Within an ML model of a learned potential, Ge–As–Se glass (7 at.% Ge, 17 at.% As and 76 at.% Se) is found to have a ρ of 4.12 g/cm^3. Within ML-r2SCAN+U, a monoclinic B6 Co3 O20 Sn2 Y3(10$\bar{2}$) slab [P2$_{1}$, monoclinic] is found to have an E$_{vac}$ − E$_{VBM}$ of 5.58 eV. Within ML-HSE06 hybrid DFT, monoclinic Br4 H4 I1 In4 N1 [Cm, monoclinic] is found to have an estimated band gap of 1.95 eV. Within ML-r2SCAN meta-GGA, Ba8Pt3Si43 [R32] is found to have a ħω_p of 1.55 eV. Sr2NiMoO6 [P21/c] was studied in ML-HSE06 hybrid DFT, where its electronic dielectric constant equals 4.73. a Cr$_{3}$Si contact on GaSb(110) was studied in ML-r2SCAN with HSE06 band edges (remark: this method failed a lab check), where its electron injection barrier equals 0.29 eV. the Al$_{x}$Ga$_{1-x}$P (x = 0.5)/In$_{x}$Al$_{1-x}$P (x = 0.625) heterojunction (substrate: Si$_{0.75}$Ge$_{0.25}$(110)) was studied in ML-HSE06 + SOC (remark: this method failed a lab check), where its valence-band offset (Al$_{0.5}$Ga$_{0.5}$P minus In$_{0.625}$Al$_{0.375}$P) equals -0.29 eV. cubic In1 La4 S3 [Pm$\bar{3}$m, cubic] was studied in ML-r2SCAN, quasi-harmonic to first order, where its average linear CTE at 300 K (r2SCAN) equals 10.4 ppm/K.